Machine-learning estimates, not calculations

| Crystal | Method | Remark | Work of separation W$_{sep}$ [J/m2] |
|---|---|---|---|
| Fm-3m Ag(111) on R-3 NiTiO3(0001) | ML-estimated r2SCAN+rVV10 | this method failed a lab check: work of separation | 1.29 |
| tetragonal TiAl(101)/cubic C(110) junction | ML-estimated r2SCAN+rVV10 | this method failed a lab check: work of separation | 5.05 |
| Ibam V6Si5(110) on P63/mmc BN(0001) | ML-estimated r2SCAN+rVV10 | this method failed a lab check: work of separation | 0.34 |
| NbSi$_{2}$(11$\bar{2}$1) with a Ta(110) overlayer | ML-estimated r2SCAN+rVV10 | this method has passed no lab check, and failed one on pairs that react | 4.43 |
| hexagonal Be(10$\bar{1}$0)/hexagonal AlN(11$\bar{2}$0) junction | ML-estimated r2SCAN+rVV10 | this method failed a lab check: work of separation | 2.11 |
| P63/mmc WB2(10-12) on Pm-3m PrB6(111) | ML-estimated r2SCAN+rVV10 | - | 2.49 |
| Pm-3m Pd3Sn(110) on R-3m NaYS2(0001) | ML-estimated r2SCAN+rVV10 | this method failed a lab check: work of separation | 0.89 |
| orthorhombic Ni$_{3}$B(001)/cementite-type Cr$_{3}$C(010) junction | ML-estimated r2SCAN+rVV10 | - | 5.61 |
| body-centered cubic Nb(110)/orthorhombic CrB(021) junction | ML-estimated r2SCAN+rVV10 | - | 6.64 |
| face-centered cubic Au(100)/orthorhombic ZrGe$_{2}$(010) junction | ML-estimated r2SCAN+rVV10 | - | 2.73 |
| cubic HfN(100)/tetragonal Ti$_{5}$Si$_{4}$(100) junction | ML-estimated r2SCAN+rVV10 | - | 2.68 |
| cubic Mo$_{3}$Si(111)/hexagonal NiSb(0001) junction | ML-estimated r2SCAN+rVV10 | - | 4.78 |
| monoclinic SrBiO$_{3}$(011)/trigonal CaO$_{2}$H$_{2}$(0001) junction | ML-estimated r2SCAN+rVV10 | - | 0.74 |
| Pnma SrNbO3(010) on Pnma IrGe(001) | ML-estimated r2SCAN+rVV10 | - | 1.86 |
| hexagonal BeO(10$\bar{1}$0)/orthorhombic BaPdS$_{2}$(010) junction | ML-estimated r2SCAN+rVV10 | - | 0.46 |
| Pm-3m Ti3AlN(100) on Fm-3m CaS(100) | ML-estimated r2SCAN+rVV10 | this method failed a lab check: work of separation | 1.34 |